Machine-learning estimates for materials that may not exist (not calculations).

When amorphous S26Ga8Te66 is calculated with ML-r²SCAN+D3 (remark: a learned potential made the glass), the estimated gap without tail states is 0.92 eV.

When Ge0.24Si0.11Se0.08S0.57 glass is calculated with ML-r²SCAN+D3 (remark: a learned potential made the glass), the estimated gap without tail states is 2.30 eV.

When silicon aluminum oxynitride glass (Al/(Si+Al) = 0.39, N/(N+O) = 0.39) is calculated with ML-r2SCAN (remark: a learned potential made the glass), the estimated gap with tail states is 3.54 eV.

We ran ML-r2SCAN on amorphous Si96Ta4 oxide (remark: a learned potential made the glass) and found that its estimated gap with tail states is 4.99 eV.

When As0.32Sb0.11S0.57 glass is calculated with ML-r²SCAN+D3 (remark: a learned potential made the glass), the estimated gap without tail states is 1.97 eV.

We ran ML-HSE06 on amorphous Si31Ge21Te35Se13 (remark: a learned potential made the glass) and found that its estimated gap without tail states is 1.65 eV.

When silicon yttrium aluminum oxynitride glass (Y/(Si+Y+Al) = 0.42, Al/(Si+Y+Al) = 0.07, N/(N+O) = 0.3) is calculated with ML-r2SCAN (remark: a learned potential made the glass), the estimated gap with tail states is 3.57 eV.

We ran ML-HSE06 on Si0.59La0.33Sc0.08O1.795 glass (remark: a learned potential made the glass) and found that its estimated gap with tail states is 5.79 eV.

When yttrium silicon tantalum oxynitride glass (Si/(Y+Si+Ta) = 0.35, Ta/(Y+Si+Ta) = 0.12, N/(N+O) = 0.14) is calculated with ML-r2SCAN (remark: a learned potential made the glass), the estimated gap with tail states is 3.55 eV.

When amorphous Si62Sc38 oxide is calculated with ML-HSE06 (remark: a learned potential made the glass), the estimated gap with tail states is 5.60 eV.

We ran ML-HSE06 on amorphous Si35Y34Ta31 oxynitride with 39% N (remark: a learned potential made the glass) and found that its estimated gap with tail states is 3.68 eV.

We ran ML-HSE06 on Si0.39Mg0.34Al0.27O1.525 glass (remark: a learned potential made the glass) and found that its estimated gap with tail states is 5.34 eV.

We ran ML-HSE06 on As0.04Sb0.11Te0.32Se0.53 glass (remark: a learned potential made the glass) and found that its estimated gap without tail states is 1.40 eV.

We ran ML-r²SCAN+D3 on amorphous Ge21Te64Se15 (remark: a learned potential made the glass) and found that its estimated gap without tail states is 1.03 eV.

We ran ML-HSE06 on Si0.59Al0.34Sc0.07O1.795 glass (remark: a learned potential made the glass) and found that its estimated gap with tail states is 5.70 eV.

We ran ML-HSE06 on silicon magnesium oxynitride glass (Mg/(Si+Mg) = 0.12, N/(N+O) = 0.37) (remark: a learned potential made the glass) and found that its estimated gap with tail states is 4.50 eV.

When amorphous Si19Sb3Te55Se23 is calculated with ML-HSE06 (remark: a learned potential made the glass), the estimated gap without tail states is 1.68 eV.

When Sr0.65Al0.17Mg0.1Si0.08O1.165 glass is calculated with ML-HSE06 (remark: a learned potential made the glass), the estimated gap with tail states is 4.35 eV.

When Si0.08Sb0.2Te0.43Se0.29 glass is calculated with ML-r²SCAN+D3 (remark: a learned potential made the glass), the estimated gap without tail states is 1.16 eV.

We ran ML-HSE06 on silicon scandium yttrium oxynitride glass (Sc/(Si+Sc+Y) = 0.32, Y/(Si+Sc+Y) = 0.14, N/(N+O) = 0.06) (remark: a learned potential made the glass) and found that its estimated gap with tail states is 5.01 eV.

We ran ML-HSE06 on amorphous S88La12 oxynitride with 22% N (remark: a learned potential made the glass) and found that its estimated gap with tail states is 4.31 eV.

We ran ML-HSE06 on Si0.81Sc0.19O1.91 glass (remark: a learned potential made the glass) and found that its estimated gap with tail states is 5.79 eV.

When Mg0.77La0.17Sn0.06O1.15 glass is calculated with ML-HSE06 (remark: a learned potential made the glass), the estimated gap with tail states is 4.39 eV.

When Si0.45Y0.45La0.1O1.725 glass is calculated with ML-r2SCAN (remark: a learned potential made the glass), the estimated gap with tail states is 4.56 eV.